Calculated results with some random noise added

formula & symmetry & system & method & remark & result \\
\hline
β-Ga2O3 & - & nearest-neighbour configuration of C on the O sublattice and substitutional Si on the Ga site & approximate HSE06 & C_O–Si_Ga(+5) may not be converged & ε(+5/+1) measured down from the conduction band edge 2.05 eV \\
quartz (SiO2) & P3221 & single C atom replacing O and an extra K atom between lattice sites on neighbouring sites & approximate HSE06 & C_O–K_i(+3) may not be converged; C_O–K_i(+2) may not be converged; the host may rearrange around C_O–K_i(+3) & transition level below conduction band (+3/+2) 6.63 eV \\
monoclinic HfO2 & - & La_Hf substitutional defect directly beside the O monovacancy & approximate HSE06 & - & +2/+1 thermodynamic level below the CBM 6.08 eV \\
HfZrO4 & Pc & nearest-neighbor pair of an extra, interstitial H atom and Ga substituting for Hf, an ordered alloy & approximate HSE06 & - & energy of the +1/0 transition below the conduction band bottom 4.59 eV \\
B4 ZnO & - & Al on Zn's site next to N on O's site & approximate HSE06 & - & CBM-referenced depth of ε(+1/0) 1.92 eV \\
zinc-blende AlAs & F-43m & first-neighbour pair formed by the O_As substitutional defect and an empty As lattice site & approximate HSE06 & the host may rearrange around O_As–v_As(+1); the host may rearrange around O_As–v_As(0); O_As–v_As can rearrange into a lower defect & charge transition level (+1/0) below the conduction band minimum 1.65 eV \\
diamond cubic Si & Fd-3m & In_Si-Co_i pair & approximate HSE06 & at or just beyond a band edge in HSE06 & ε(+1/0) measured down from the conduction band edge 1.51 eV \\